Surrogate-model predictions

Within estimated HSE06, Pd_i^+2 in HfO2 (P21/c) (monoclinic) is found to have a hopping barrier for long-range diffusion of 3.77 eV.

Within ML-predicted HSE06, the -1 state of interstitial H atoms in GeO2 (P42/mnm) (rutile) is found to have a hopping barrier for long-range diffusion of 0.85 eV.

The Sb interstitial, q = +1 in SiO2 (α-quartz) was studied in ML-estimated HSE06, where its migration enthalpy equals 0.56 eV.

The 0 state of mobile interstitial In in SiC (P63mc) (4H) was studied in ML-predicted r2SCAN, where its migration barrier equals 2.07 eV.

Diffusing Al interstitials [+3] in SiGe (F-43m) (ordered zinc-blende) was studied in ML-r2SCAN, where its diffusion barrier equals 0.96 eV.

The +3 state of P atom at an interstitial site in La2O3 (hexagonal) was studied in ML-estimated r2SCAN, where its migration barrier equals 1.86 eV.

W atom at an interstitial site in charge state +4 in β-Ga2O3 was studied in estimated r2SCAN, where its long-range migration barrier equals 1.46 eV.

Within ML-predicted r2SCAN, W_Y–V_Y pair [0] in Y2O3 (bixbyite) is found to have an activation energy for migration of 3.41 eV.

Within ML-HSE06, W migration by the interstitial mechanism in MoS2 (P63/mmc) (bulk 2H, charge +3) is found to have a hopping barrier for long-range diffusion of 1.66 eV.

Within estimated HSE06, interstitial Br diffusion in ZnS (F-43m) (zinc-blende, charge +3) is found to have an activation energy for migration of 1.22 eV.

Substitutional S on the O sublattice diffusing with a O vacancy, q = 0 in bixbyite Sc2O3 was studied in estimated HSE06, where its migration energy equals 3.16 eV.

Within ML-HSE06, the +1 state of Pd atom at an interstitial site in θ-Al2O3 is found to have a diffusion barrier of 0.37 eV.

Within estimated HSE06, As migration by the interstitial mechanism in HfSiO4 (I41/amd) (zircon-type, charge +5) is found to have a migration barrier of 1.74 eV.

Interstitial Re diffusion in CaF2 (Fm-3m) (fluorite-type, charge +3) was studied in ML-r2SCAN, where its long-range migration barrier equals 2.48 eV.

W migration by the vacancy mechanism in TiSi2 (Fddd) (C54, on Si's site, paired with a vacancy of Si) was studied in ML-estimated r2SCAN, where its migration energy equals 2.01 eV.

Within estimated r2SCAN, Al on Si moving with a neighbouring V_Si in NiSi2 (fluorite-type) is found to have an energy barrier for diffusion (excluding formation) of 1.74 eV.

Within ML-predicted r2SCAN, Sb_int in the -1 charge state in BeO (wurtzite) is found to have a diffusion barrier of 1.2 eV.

Within estimated HSE06, diffusing Ti interstitials in the +1 charge state in SnO (tetragonal) is found to have a kinetic barrier to long-range diffusion of 1.14 eV.

Mn in interstitial configuration [+1] in AlN (P63mc) (wurtzite) was studied in estimated HSE06, where its long-range migration barrier equals 2.53 eV.

Within ML-predicted r2SCAN, mobile interstitial C, q = 0 in β-Si3N4 is found to have a migration barrier of 1.14 eV.

Substitutional Ge on the Zn sublattice diffusing with a Zn vacancy in the 0 charge state in ZnSe (F-43m) (zinc-blende) was studied in surrogate r2SCAN, where its migration barrier equals 1.81 eV.

Interstitial Te [+6] in rutile SnO2 was studied in ML-r2SCAN, where its energy barrier for diffusion (excluding formation) equals 1.99 eV.

Within surrogate r2SCAN, the +1 state of interstitial Te in C (Fd-3m) (diamond-cubic) is found to have a migration energy of 5.48 eV.

The interstitial La atom carrying total charge +3 in rhombohedral LiTaO3 was studied in ML-predicted HSE06, where its diffusion barrier equals 3.05 eV.